According to ML-r2SCAN meta-GGA, rhombohedral Au₂GaSb [R3m, No. 160] has a plasma energy of 7.41 eV.

At the ML-r2SCAN meta-GGA level, rhombohedral Ca₇V₆O₂₁ [R3̄m, No. 166] shows a plasma energy of 0.54 eV.

According to ML-r2SCAN meta-GGA, trigonal Ti₃VIr₂ [P3̄m1, No. 164] has a plasma energy of 3.08 eV.

According to ML-r2SCAN meta-GGA, hexagonal Pd₄CuGa [P6̄m2, No. 187] has a plasma energy of 5.30 eV.

At the ML-r2SCAN meta-GGA level, cubic Sr₄Ga₆Te₇Pd₈Pt₅ [Fm3̄, No. 202] shows a plasma energy of 2.09 eV.

According to ML-r2SCAN meta-GGA, hexagonal RbAg₄In₈ [P6̄2m, No. 189] has a plasma energy of 5.03 eV.

At the ML-r2SCAN meta-GGA level, trigonal HfMo₃Fe₈ [P3m1, No. 156] shows a plasma energy of 2.45 eV.

At the ML-r2SCAN meta-GGA level, cubic InIrSiAl [F4̄3m, No. 216] shows a plasma energy of 5.97 eV.

At the ML-r2SCAN, from the Fermi surface level, monoclinic Nb₅W₅Mo₂ [C2/m, No. 12] shows an average plasma frequency of 6.44 eV.

According to ML-r2SCAN meta-GGA, tetragonal Ca₄Mg₃Ag [P4/mmm, No. 123] has a plasma energy of 5.22 eV.

At the ML-r2SCAN meta-GGA level, tetragonal ScZn₈ [I4/mmm, No. 139] shows a plasma energy of 5.83 eV.

At the ML-r2SCAN meta-GGA level, hexagonal ZrPtIn [P6̄2m, No. 189] shows a plasma energy of 2.59 eV.

At the ML-r2SCAN meta-GGA level, orthorhombic Ce₂Co₅Si [Cmcm, No. 63] shows a plasma energy of 1.80 eV.

According to ML-r2SCAN meta-GGA, triclinic Y₃₆VW₅O₇₂ [P1̄, No. 2] has a plasma energy of 0.39 eV.

According to ML-r2SCAN meta-GGA, cubic MgZrPtGa [F4̄3m, No. 216] has a plasma energy of 5.27 eV.

At the ML-r2SCAN meta-GGA level, monoclinic TaTi₃Hf [C2/m, No. 12] shows a plasma energy of 2.70 eV.

According to ML-r2SCAN meta-GGA, tetragonal Sr₂Pt₄Zn₃Al [P4̄m2, No. 115] has a plasma energy of 4.39 eV.

At the ML-r2SCAN meta-GGA level, RhOs2Zn [C2/m] shows a plasma energy of 5.43 eV.

At the ML-r2SCAN meta-GGA level, rhombohedral LaGd₆As₃Rh₄O₁₇ [R3̄m, No. 166] shows a plasma energy of 1.44 eV.

At the ML-r2SCAN, from the Fermi surface level, Mg3PaGa3Ag6Os [P-3m1] shows an average plasma frequency of 4.24 eV.

At the ML-r2SCAN meta-GGA level, Hf6NbSn2 [P-62m] shows a plasma energy of 2.44 eV.

At the ML-r2SCAN meta-GGA level, tetragonal Ru₈Ir [I4/mmm, No. 139] shows a plasma energy of 7.72 eV.

At the ML-r2SCAN+rVV10 level, monoclinic BaNi₂ [P2₁/m, No. 11] shows a plasma energy of 2.20 eV.

At the ML-r2SCAN+rVV10 level, monoclinic TaSbSe₄ [C2/m, No. 12] shows a plasma energy of 1.77 eV.

According to ML-r2SCAN meta-GGA, CaLaRh4In2 [P-6m2] has a plasma energy of 3.36 eV.

According to ML-r2SCAN meta-GGA, trigonal Cu₂Rh₃As [P3̄m1, No. 164] has a r2SCAN plasma frequency of 4.70 eV.

According to ML-r2SCAN meta-GGA, Ba3Mg2Al7VNi5 [R-3m] has a plasma energy of 2.31 eV.

According to ML-r2SCAN meta-GGA, orthorhombic MnFePd₄ [Cmmm, No. 65] has a plasma energy of 4.73 eV.

At the ML-r2SCAN meta-GGA level, IrLaGaAl [Cmme] shows a plasma energy of 3.76 eV.

At the ML-r2SCAN meta-GGA level, YMo2IrOsRh6 [I-42d] shows a plasma energy of 3.98 eV.

According to ML-r2SCAN+rVV10, GaAg3SbTe4Pt [P-1] has a plasma energy of 2.35 eV.

At the ML-r2SCAN meta-GGA level, monoclinic PtNbCoSi₂ [C2/m, No. 12] shows a plasma energy of 2.45 eV.